ML-r2SCAN predicts that CuW on top of amorphous HfO2 (remark: a learned potential made the glass) has an unrelaxed W_sep of 1.73 J/m2. ML-r2SCAN predicts that Ca3Ir on top of amorphous ZrO2 (remark: a learned potential made the glass) has an unrelaxed W_sep of 3.03 J/m2. ML-r2SCAN gives BaCu on top of amorphous HfO2 (remark: a learned potential made the glass) an unrelaxed W_sep of 2.23 J/m2. ML-r2SCAN gives crystalline Pt3W on top of amorphous HfO2 (remark: a learned potential made the glass) an unrelaxed W_sep of 2.41 J/m2. ML-r2SCAN predicts that crystalline CoW on top of amorphous ZrO2 (remark: a learned potential made the glass) has an unrelaxed W_sep of 3.08 J/m2. ML-r2SCAN gives crystalline HfNb on top of amorphous ZrO2 (remark: a learned potential made the glass) an unrelaxed W_sep of 4.11 J/m2. ML-r2SCAN gives Nb3V on amorphous Al2O3 (remark: a learned potential made the glass) an unrelaxed W_sep of 2.93 J/m2. ML-r2SCAN gives Pt3Sb on top of amorphous Al2O3 (remark: a learned potential made the glass) an unrelaxed W_sep of 0.45 J/m2. ML-r2SCAN gives Fe3Sn on top of amorphous Al2O3 (remark: a learned potential made the glass) an unrelaxed W_sep of 0.39 J/m2. ML-r2SCAN predicts that crystalline W3TaN4 on top of amorphous HfO2 (remark: a learned potential made the glass) has an unrelaxed W_sep of 1.36 J/m2. ML-r2SCAN gives Hf3Pb on top of amorphous HfO2, with 7 interfacial O atoms per nm² (remark: a learned potential made the glass) an unrelaxed W_sep of 3.40 J/m2. ML-r2SCAN gives crystalline Ti3HfN4 on top of amorphous HfO2, with 2 interfacial O atoms per nm² (remark: a learned potential made the glass) an unrelaxed W_sep of 3.53 J/m2. ML-r2SCAN predicts that crystalline HfMoC2 on top of amorphous HfO2, with 7 interfacial O atoms per nm² (remark: a learned potential made the glass) has an unrelaxed W_sep of 3.08 J/m2. ML-r2SCAN predicts that Co3Ag on top of amorphous HfO2 (remark: a learned potential made the glass) has an unrelaxed W_sep of 0.85 J/m2. ML-r2SCAN gives BePt on top of amorphous SiO2 (remark: a learned potential made the glass) an unrelaxed W_sep of 1.20 J/m2. ML-r2SCAN gives Ti3Y on top of amorphous SiO2 (remark: a learned potential made the glass) an unrelaxed W_sep of 3.26 J/m2. ML-r2SCAN gives crystalline Zr3AlC4 on top of amorphous HfO2, with 4.5 interfacial O atoms per nm² (remark: a learned potential made the glass) an unrelaxed W_sep of 3.39 J/m2. ML-r2SCAN predicts that Bi3Cu on top of amorphous HfO2, with 4.5 interfacial O atoms per nm² (remark: a learned potential made the glass) has an unrelaxed W_sep of 2.03 J/m2. ML-r2SCAN predicts that largely disordered Cd3Ca on amorphous Al2O3 with 4.5 O/nm² between them (remark: a learned potential made the glass) has an unrelaxed W_sep of 2.86 J/m2. ML-r2SCAN predicts that crystalline Hf3W on top of amorphous HfO2 (remark: a learned potential made the glass) has an unrelaxed W_sep of 3.91 J/m2. ML-r2SCAN predicts that largely disordered LaMo on top of amorphous Al2O3 (remark: a learned potential made the glass) has an unrelaxed W_sep of 3.41 J/m2. ML-r2SCAN predicts that largely disordered AgZr on top of amorphous ZrO2 (remark: a learned potential made the glass) has an unrelaxed W_sep of 3.47 J/m2. ML-r2SCAN gives crystalline NbN on top of amorphous HfSiO4, with 7 interfacial O atoms per nm² (remark: a learned potential made the glass) an unrelaxed W_sep of 2.49 J/m2. ML-r2SCAN gives crystalline VN on top of amorphous ZrO2, with 4.5 interfacial O atoms per nm² (remark: a learned potential made the glass) an unrelaxed W_sep of 3.84 J/m2.